Estimates from a network trained on simulations for materials that may not exist (not calculations)

## orthorhombic Na3VO4 (space group Imm2, #44)
ML-r2SCAN meta-GGA results
electronic permittivity by r2SCAN: 2.62

## triclinic HgZnTeS (space group P1, #1), at 300 kelvin
ML-r2SCAN meta-GGA results
isotopically pure lattice thermal conductivity: 0.98 W/(m K)

## rhombohedral MgZrS3 (space group R-3, #148), (12-32) surface plane
ML-r2SCAN+rVV10 results
surface energy: 0.71 J/m²

## largely disordered Tl3Mg in contact with Al2O3
ML-r2SCAN meta-GGA results
remark: a learned potential made the glass
unrelaxed work of separation: 0.91 J/m²

## tetragonal Li2MgCdP2 (space group I-42d, #122), (1 1 0) surface plane
ML-r2SCAN meta-GGA results
ionization potential: 4.50 eV

## Pu2MnGe3Ru3 (space group P63/mmc), (0001) surface
ML-r2SCAN meta-GGA results
adsorption energy of F by r2SCAN: -2.12 eV

## monoclinic CsCu3S2 (space group C2/m, #12), (0 1 0) surface plane
ML-r2SCAN meta-GGA results
ionization potential: 3.34 eV

## amorphous As48Zn36Sn16 oxide
ML-r2SCAN+rVV10 results
remark: a learned potential made the glass
formation energy: -1.66 eV/atom

## Mg8SnGe7As12P4 (space group P1), neutral Sn vacancy, Sn-rich
ML-r2SCAN meta-GGA results
formation energy: 2.49 eV

## tetragonal Nb8Zn2NiBr (space group P-42m, #111)
ML-r2SCAN meta-GGA results
plasma frequency: 2.52 eV

## hexagonal U3Sc2Pt3 (space group P6_3/mcm, #193), (0001) surface plane
ML-r2SCAN meta-GGA results
work function: 3.16 eV

## interface between Ca2N and AlN(0001)
ML-r2SCAN with HSE06 band edges results
remark: this method failed a lab check
electron barrier: 2.14 eV